Properties predicted by machine learning for possibly hypothetical materials (not simulated directly)

tetragonal Ti5MnRu4 in P4/mmm, tetragonal by ML-r²SCAN -> plasma frequency 3.96 eV
monoclinic Cu2PtF6 in C2/c, monoclinic by ML-r2SCAN+U+rVV10 -> plasma frequency 0.94 eV
tetragonal MgFeGe4 in I4/mcm, tetragonal by ML-r²SCAN -> plasma frequency 2.24 eV
rhombohedral CaPd2In in R-3m, rhombohedral by ML-r²SCAN -> plasma frequency 6.17 eV
monoclinic NiRu2La2 in C2/c, monoclinic by ML-r²SCAN -> plasma frequency 2.42 eV
tetragonal Ba12NaAg2Bi3Br13 in P4mm, tetragonal by ML-r2SCAN+rVV10 -> plasma frequency 1.47 eV
orthorhombic Sc8RhSn2 in Immm, orthorhombic by ML-r²SCAN -> plasma frequency 1.97 eV
monoclinic Am2CO in C2/c, monoclinic by ML-r²SCAN -> Drude plasma frequency calculated with r2SCAN 1.81 eV
Sc6RhTe2 in P-62m by ML-r²SCAN -> plasma frequency 2.06 eV
monoclinic Sc6SbAs5 in C2/m, monoclinic by ML-r²SCAN -> plasma frequency 2.48 eV
orthorhombic PdAu4Al in Amm2, orthorhombic by ML-r²SCAN -> plasma frequency 6.55 eV
orthorhombic Y2AgGe3 in Fmmm, orthorhombic by ML-r²SCAN -> plasma frequency 3.04 eV
NbAlB in Cmcm by ML-r²SCAN -> plasma frequency 4.70 eV
Y2Sb in Pnma by ML-r2SCAN+rVV10 -> plasma frequency 1.96 eV
triclinic Ca4La2ZrAg6Pt2 in P-1, triclinic by ML-r²SCAN -> plasma frequency 2.54 eV
cubic YMgZnGa in F-43m, cubic by ML-r²SCAN -> plasma frequency 4.53 eV
tetragonal Sr2TiWN4 in P4mm, tetragonal by ML-r²SCAN -> plasma frequency 2.85 eV
tetragonal Y2Pt2Co in P4/mmm, tetragonal by ML-r²SCAN -> plasma frequency 3.44 eV
Ir2AgB2 in I4/mmm by ML-r²SCAN -> plasma frequency 4.90 eV
hexagonal Mo2MnFe3 in P63/mmc, hexagonal by ML-r²SCAN -> plasma frequency 2.18 eV
NbRh5Pt in P4/mmm by ML-r²SCAN -> plasma frequency 5.93 eV
NbNi15Si24 in P3m1 by ML-r²SCAN -> plasma frequency 3.76 eV
monoclinic Cd2Bi2Sb4Cl5 in C2/c, monoclinic by ML-r2SCAN+rVV10 -> plasma frequency 1.37 eV
tetragonal SrZnAg in I-4m2, tetragonal by ML-r²SCAN -> plasma frequency 4.71 eV
CrMn4Co3 in P4/mmm by ML-r²SCAN -> plasma frequency 3.23 eV
trigonal Li3PrBi2 in P-3m1, trigonal by ML-r²SCAN -> plasma frequency 0.66 eV
orthorhombic Ba2ScCr2GeAs3 in Cmmm, orthorhombic by ML-r²SCAN -> plasma frequency 2.06 eV
triclinic CuAg3In in P-1, triclinic by ML-r²SCAN -> plasma frequency 7.22 eV
Nb3P4 in Immm by ML-r²SCAN -> Drude plasma frequency calculated with r2SCAN 4.16 eV
tetragonal CrIr4CuGa2 in P4/mmm, tetragonal by ML-r²SCAN -> plasma frequency 3.17 eV
Sr2InSn5 in Immm by ML-r²SCAN -> plasma frequency 5.06 eV
orthorhombic ZrCoRhGe2 in Cmmm, orthorhombic by ML-r²SCAN -> plasma frequency 3.44 eV